crystal & theory & remark & Schottky barrier height for holes [eV] \\
\hline
Mg$_{2}$Sn(110) with an Al(110) overlayer & ML-r2SCAN+rVV10 with HSE06 band edges & this method failed a lab check & -0.03 \\
PbO(100) with a Cr(111) overlayer & ML-r2SCAN+rVV10 with HSE06 band edges & this method failed a lab check & 2.61 \\